Estimates for ideal, clean interfaces

## P-3m1 ZrTe2(0001) on P213 PdGa(100)
estimated r2SCAN+rVV10 results
ideal work of separation (W_sep): 0.8 J/m2

## YPt2(110) deposited on YH2(110)
estimated r2SCAN+rVV10 results
ideal work of separation (W_sep): 2.7 J/m2

## cubic GeTe(100) deposited on Ba2In2O5(100)
estimated r2SCAN+rVV10 results
ideal work of separation (W_sep): 1.6 J/m2

## Y-terminated aluminium diboride-type YB2(11−21)–Hf(0001) interface
estimated r2SCAN+rVV10 results
remark: this method has passed no lab check, and failed one on pairs that react
separation work: 2.4 J/m2

## monoclinic Ga2O3(100) deposited on RbH(100)
estimated r2SCAN+rVV10 results
ideal work of separation (W_sep): 0.7 J/m2

## Na(100) deposited on CdBr2(0001) [4H polytype]
estimated r2SCAN+rVV10 results
remark: this method failed a lab check: work of separation
ideal work of separation (W_sep): 0.4 J/m2

## Pm-3m NdCd(111) on P-62m Pd2Si(0001)
estimated r2SCAN+rVV10 results
ideal work of separation (W_sep): 2.9 J/m2

## P6/mmm YGa2(0001) on Fm-3m Pd(100)
estimated r2SCAN+rVV10 results
ideal work of separation (W_sep): 4.1 J/m2